{"formula": "Fm-3m Pt(110) on P63/mmc Hf(10-10)", "xc": "ML-r2SCAN+rVV10", "d_min (film–substrate) [Å]": 2.6}